ML-r2SCAN+U gives Sc4Te4MoO16 [Fd-3m] a bulk modulus B0 of 134 GPa.
ML-HSEsol gives ZrSe2O6 [Pa-3] an estimated band gap of 5.45 eV.
ML-r2SCAN with HSE06 band edges gives the AlGaN2(000-1)/ZrN interface (remark: this method failed a lab check) a φBn of 1.71 eV.
ML-r2SCAN with HSE06's shift gives a-Se47Ti27In26 (remark: a learned potential made the glass; this method failed a lab check) an estimated Tauc gap energy ET of 1.59 eV.
ML-DFT-r2SCAN predicts that SmAgP2Se6 [C2221] has an average electron effective mass of 1.14 m_e.
ML-DFT-r2SCAN gives Ti4SiGeN8 [Cmmm] a bare plasma frequency ωpl of 1.86 eV.
ML-DFT-r2SCAN predicts that the GaAs(001)/LaZn interface has a specific interfacial energy of -1.90 J/m².
ML-r2SCAN+rVV10 gives In3Se [Cmmm] a formation energy of -0.26 eV per atom.
ML-r2SCAN+rVV10 gives RbMg4Sb3 [P4/mmm] an average electron effective mass of 0.35 m_e.
ML-DFT-r2SCAN gives the S_Rb + Rb_S antisite pair in HfRb2S3 [Pnma] (charge: 0) a close anti-site pair energy of 3.45 eV.
ML-r2SCAN+rVV10 gives KTaOBr4 [C2] a modulus of rigidity of 12.7 GPa.
ML-r2SCAN with HSE06 band edges predicts that the H-terminated diamond(001)/NbIr3 interface (remark: this method failed a lab check) has a φBn of 4.67 eV.
ML-DFT-r2SCAN gives PbZrO3 [R-3] a hole effective mass of 0.87 m_e.
ML-DFT-r2SCAN gives the Al host with Ba solute at T = 400 K a segregation free energy at grain boundaries (ΔF_seg) of -2.27 eV.
ML-RPBE predicts that a CuNi4Sr(10-10) slab [P-6m2] has an Ead of S using RPBE of -2.63 eV.
ML-DFT-r2SCAN gives the crystalline Zr3W–HfO2 interface (remark: a learned potential made the glass) an ideal work of separation with unrelaxed surfaces of 3.71 J/m².
ML-DFT-r2SCAN gives Ac3SiPoPtO11 [Pnnn] a formation energy of -2.56 eV per atom.
ML-r2SCAN+U gives VAl4Pa3O16 [P-1] an estimated band gap of 2.32 eV.
ML-r2SCAN, quasi-harmonic to first order predicts that Ag8Cu [I4/mmm] has a direction-averaged linear expansion coefficient αL(300 K) computed with the r2SCAN functional of 19.8 ppm/K.
ML-r2SCAN+rVV10 predicts that a BeLiP(10-11) slab [P63/mmc] has an IP of 3.78 eV.
ML-HSE06, on the structure from r2SCAN+U predicts that melilite-type V2CoK2O7 has an electronic dielectric constant of 2.94.
ML-r2SCAN+rVV10 predicts that a-HfO2-SnO2 (48 mol% SnO2, balance HfO2) (remark: a learned potential made the glass) has an elastic modulus (E) of 138 GPa.
ML-r2SCAN+rVV10 with HSE06 band edges predicts that C on S's site in Cs2Ni3S4 [P63/mmc] (in the growth that favours it most) (remark: further charges may be stable) has an E_form (EF at midgap) of 3.46 eV.
ML-r2SCAN+rVV10 with HSE06 band edges predicts that a film of F-43m AlAs(110) on Pm-3m KMgF3(100) has a hole barrier from AlAs into KMgF3 of 5.13 eV.
ML-r2SCAN+rVV10 predicts that Cd2MgGeTe2Se2 [P3m1] has a hole effective mass of 0.64 m_e.
ML-DFT-r2SCAN predicts that the (001) surface of ZrTiVMoOs [Imma] has an electron work function of 3.88 eV.
ML-DFT-r2SCAN predicts that a neutral Sr vacancy in Sr2Zn2Pd3 [C2/m] (Sr-rich) has a defect formation energy of 2.40 eV.
ML-DFT-r2SCAN gives Ti2NbRh3 [P4/mmm] a bare plasma frequency ωpl of 4.57 eV.
ML-DFT-HSE06 gives a Co dopant on a Be site (Co_Be) in BeSiAsP [Cc] (remark: further charges may be stable) a charge-state transition level (0/1-) referenced to the VBM of 1.41 eV.
ML-DFT-HSE06 gives Li3HSe2O8 [C2/c] an estimated band gap of 6.06 eV.
ML-r2SCAN with HSE06 band edges gives a Se dopant on an As site (Se_As) in GaAs [P63mc] (in the growth environment that most promotes this defect) (remark: further charges may be stable) an E_form (EF at midgap) of 0.42 eV.
ML-r2SCAN+rVV10 gives Pd3Cu3NbI21 [C2/m] an estimated band gap of 0.00 eV.